Task: estimate the ML-r2SCAN result for Na2HgSiTe4 [I-4].
Answer: Young's modulus E 15.2 GPa

Task: estimate the ML-r2SCAN result for ZrIn2Si [I4/mmm].
Answer: Young's modulus E 106 GPa

Q: What does ML-r²SCAN+rVV10 give for Ge1 Hf2 [No. 166]?
A: The Young's modulus E is 174 GPa.

Q: What does ML-r²SCAN+rVV10 give for Be1 Mg4 Se5 [No. 82]?
A: The Young's modulus E is 58 GPa.